Rough figures, taken from calculations and perturbed at random.

Turning to S on O's site next to Ti on Hf's site in monoclinic HfO2 (P21/c), the approximate DFT-HSE06 binding energy Eb (neutral pair from neutral constituents, > 0 is attractive) amounts to about 0.52 eV.
The value we adopt for the approximate DFT-HSE06 binding energy Eb (neutral pair from neutral constituents, > 0 is attractive) of F on O's site next to N on O's site in hexagonal La2O3 (P-3m1) (remark: a level of F_O(0) may be missing) is 3.16 eV.
For Al(Y)–Zr(Y) in cubic Y₂O₃ (Ia-3, No. 206), the approximate DFT-HSE06 binding energy Eb (neutral pair from neutral constituents, > 0 is attractive) is 0.32 eV.
For O(C)–V(Si) in 4H-SiC (remark: v_Si can rearrange into a lower defect), the binding energy Eb (neutral pair from neutral constituents, > 0 is attractive) expected from approximate DFT-HSE06 is about 5.6 eV.
If you need the binding energy Eb (neutral pair from neutral constituents, > 0 is attractive) for C(O)–Hᵢ in alpha-Al₂O₃, approximate DFT-HSE06 gives about 4.88 eV.
For Hᵢ–Hᵢ in rutile GeO₂ (P4₂/mnm, No. 136), the approximate DFT-HSE06 binding energy Eb (neutral pair from neutral constituents, > 0 is attractive) is about -0.09 eV.
